ML-r2SCAN with HSE06 band edges predicts that the SiGe (100)–TiRe interface (remark: this method failed a lab check) has an electron barrier of 0.5 eV. ML-r2SCAN+rVV10 gives Si8H24MnN2Te10Sn4 (I-4) a predicted band gap of 1.2 eV. ML-r2SCAN+rVV10 predicts that HgC4N2H4Br2 (P2_1) has an electron effective mass of 2.3 electron masses. ML-r2SCAN+rVV10 with HSE06 band edges gives the Co (0001)–LiYF4 (112) interface an electron barrier of 4.2 eV. ML-r2SCAN+rVV10 predicts that amorphous 62.1GeO2·24.2Al2O3·13.7TiO2 (remark: a learned potential made the glass) has a density of 3.8 g/cm³. an ML model of the study of a defect (r2SCAN, against HSE06's band edges) gives the point defect H_i in lanthanum tin oxide (La12SnO20) (I23) (remark: further charges may be stable) a defect's formation energy in mid-gap, under the growth that favours it of 0.3 eV. ML-r2SCAN+rVV10 gives amorphous 50Sc2O3·50Al2O3 (remark: a learned potential made the glass) a formation energy of -3.5 eV/atom. ML-r2SCAN predicts that magnesium niobium oxide (Mg6NbO8) (P-3m1) has a mean linear thermal expansion at 300 K of 11 ppm/K. ML-r2SCAN+rVV10 predicts that MgV4Th6N11 (Immm) has a formation energy of -1.7 eV per atom. ML-r2SCAN gives intermetallic La4Al3Ir (Pm) a formation energy of -0.5 eV per atom. ML-r2SCAN gives vanadium tungsten chromium arsenide (V2WCr2As4) (P4/mmm) a shear modulus of 71 GPa. ML-r2SCAN gives Tb2Be2SbH4I3 (P-3m1) a shear modulus of 12 GPa. ML-r2SCAN+rVV10 predicts that Pm-3m LuPd(110) on C2/m Sb2AsS2(20-1) (remark: this method failed a lab check) has a work of separation of 1.7 J/m². ML-r2SCAN+rVV10 gives amorphous 71.1TiO2·12Nb2O5·8.4Sc2O3·8.4ZrO2 (remark: a learned potential made the glass) a formation energy of -3.3 eV/atom. ML-r2SCAN+rVV10 predicts that the (11-1) facet of nickel phosphide (Ni3P2) (C2/c) has a surface energy of 1.3 J/m². ML-r2SCAN gives intermetallic Mg2YNi4 (P4mm) a shear modulus of 43 GPa.